1. Zr3C (#63): ML-r²SCAN estimated band gap 0.00 eV
2. Sn(100) on an YAlO3(100) substrate: ML-r2SCAN+rVV10 with HSE06 band edges electron barrier 3.18 eV
3. FeIn2Cl9 (#164): ML-r2SCAN+U hole mass 4.3 m_e
4. film of NbGe2(10-11) on MgGeP2(110): ML-r2SCAN+rVV10 (remark: this method failed a lab check) work of separation 1.59 J/m²
5. Sc2CoAu (001) surface (#123): ML-RPBE adsorption energy of H by RPBE -0.56 eV
6. Na3Cr3Hg4Se6S4 (P2/m): ML-r2SCAN+rVV10 mean lattice thermal conductivity with one isotope of each element at 300 K by the Boltzmann equation in r2SCAN 1.06 W/(m K)
7. Ti5TaC6 (#12): ML-r²SCAN shear modulus 212 GPa
8. CdZn3S4 (Pmn21), (001) surface, from the bulk band edges: ML-HSE06 ionization energy 6.64 eV
9. InGaAs (In fraction 0.75)/Hg0.375Cd0.625Se0.5625Te0.4375 interface, strained to GaSb (001): ML-HSE06 + SOC (remark: this method failed a lab check) hole barrier from the first layer into the second 0.11 eV
10. KAs(001) on a LaScO3(001) substrate: ML-r2SCAN+rVV10 with HSE06 band edges valence offset (film less substrate) 3.31 eV
11. Li2BeSiO4 (211) surface (#82): ML-r²SCAN ionization energy 6.13 eV
12. Al2V2As2O13 (P213), (100) surface: ML-r²SCAN ionization energy 8.13 eV
13. film of KCl(100) on Cu2HgGeS4(110): ML-r2SCAN+rVV10 (remark: this method failed a lab check) work of separation 0.24 J/m²
14. AgMo3B8 (P21/m): ML-r2SCAN, quasi-harmonic to first order mean linear thermal expansion at 300 K by r2SCAN 6.3 10⁻⁶/K
15. β-La0.75In0.25GaO3/β-Al1.5In0.25Ga0.25O3 interface, strained to β-Ga2O3 (001): an ML model of a dielectric-dependent hybrid + SOC (remark: this method failed a lab check) hole barrier from the first layer into the second 0.38 eV
16. Sc5Sn3 on Si(110): ML-r²SCAN interface energy 0.15 J/m²
17. Bi2OS2 (#129): ML-r2SCAN+rVV10 mean electron effective mass 0.237 m_e
18. Mg2Nb4CrNi4O18 (Pc): ML-r2SCAN+U bulk modulus 177 GPa
19. YThCoC2 (#107): ML-r²SCAN shear modulus 60 GPa
20. Ba4Ra3Sc4Ta2O18 (#166): ML-HSE06 electronic permittivity 4.21
21. a-SiInBON (32.1 at.% Si, 6.2 at.% In, 2.9 at.% B, 21.2 at.% O and 37.7 at.% N): ML-r2SCAN+rVV10 (remark: a learned potential made the glass) density 3.41 g/cm³
22. SiAs2 (#55), Sn_As defect: ML-HSE06 (remark: further charges may be stable) transition level above valence band (0/-1) 0.52 eV
23. film of HgCdTe2(100) [zincblende (110)] on Bi2O2Se(101), coincidence cell 2: ML-r2SCAN+rVV10 (remark: this method failed a lab check) work of separation 0.35 J/m²
24. Al3Os2As2 (I4/mmm), (001) surface: ML-r²SCAN work function 4.95 eV